Please note that all values here are machine-learned estimates of the indicated method's results, not actual calculations or measurements. Some random noise has been added.

The table lists the ML-predicted HSE06 incremental interstitial binding energy for a dopant-vacancy complex of composition S3V in Si after capturing an interstitial Co atom (remark: all defects neutral) as about 2.0 eV.
Result for the defect in Si made by adding Li at an interstitial site to a monovacancy with one Ga substituted in its first shell, ML-predicted HSE06 level, interstitial binding energy (relative to the existing neutral cluster and a distant neutral interstitial, positive if bound): 1.5 eV.
The ML-predicted HSE06 prediction for the defect-pair binding energy of a single Cu interstitial adjacent to interstitial Ru in silicon (remark: all defects neutral) is 0.6 eV.
Estimated binding energy (cost of moving the two defects far apart, all species neutral) for substitutional In as a nearest neighbour of a substitutional vanadium atom in silicon (ML-predicted HSE06): 1.58 eV.
Evaluating the total association energy (energy released when the vacancy and all dopants come together, all species neutral) for the C3GaV complex in Ge (Fd-3m) with ML-predicted HSE06 gives about 0.86 eV.
Entry for the H_i defect directly beside Br occupying one Si site in SiGe (F-43m): ML-predicted HSE06 pair dissociation energy (energy needed to split the neutral pair into isolated neutral defects) = 1.7 eV.
Density functional theory with ML-predicted HSE06 puts the complex binding energy (sum of the two neutral formation energies minus that of the neutral pair) for a pair of adjacent defects in SiGe (F-43m) comprising B occupying one Si site and a single C interstitial at about 1.79 eV.
Density functional theory with ML-predicted HSE06 puts the cumulative binding energy for a vacancy decorated with two Be and one Zn on adjacent substitutional sites in Ge (remark: all defects neutral) at about 2.3 eV.
The ML-predicted HSE06 number for the neutral-pair binding energy of vanadium at an interstitial site adjacent to substitutional Ca on the Si site in SiGe (F-43m) is 2.2 eV.
Property: capture energy (drop in energy on adding one neutral interstitial to the neutral cluster); system: the dopant-decorated vacancy Al4V in silicon with an extra C atom between lattice sites attached; ML-predicted HSE06 value: 4.8 eV.
With exchange and correlation described by ML-predicted HSE06, the binding energy of the added interstitial for Mn at an interstitial site added to a complex of one vacancy and one S on adjoining lattice sites in Ge (remark: all defects neutral) is 3.5 eV.
The short answer is that the ML-predicted HSE06 trapping energy (energy released when the neutral cluster binds one more neutral interstitial) for germanium containing an interstitial Li atom attached to the dopant-decorated vacancy Sb2V is about 1.5 eV.
Entry for the vacancy-centred AlMgV cluster in germanium: ML-predicted HSE06 cluster binding energy (isolated neutral vacancy and dopants minus the neutral cluster) = about 2.43 eV.
Note on Cd at a site normally held by Si and an interstitial C atom in adjacent positions in the SiGe, ordered as zinc blende (the real alloy is random) lattice: neutral-pair binding energy with ML-predicted HSE06 is 0.82 eV.
We report the ML-predicted HSE06 defect-defect binding energy for the nearest-neighbour configuration of one In atom in place of a host Ge atom and interstitial Hf in SiGe (F-43m) (remark: all defects neutral) as 1.4 eV.
In the case of the nearest-neighbour configuration of the H-on-Ge substitution and the Zn-on-Ge substitution in SiGe, the pair binding energy (energy of the isolated neutral defects minus that of the neutral pair) from ML-predicted HSE06 is 0.74 eV.
As for the N_Si substitutional defect with substitutional Bi on the Ge site as its nearest neighbour in SiGe (F-43m), the association energy (energy released on pairing, with all species neutral) with ML-predicted HSE06 comes out at about 1.29 eV.
